Crystal  Method  Remark  ΔE_form [eV atom⁻¹]
amorphous germanium-silicon-antimony (20 at.% Ge, 48 at.% Si and 32 at.% Sb)  ML-r2SCAN+rVV10  a learned potential made the glass  0.2
a-Si₁₈.₄Zr₁₁.₂Al₄.₄O₆₅.₉  ML-r2SCAN+rVV10  a learned potential made the glass  -3.2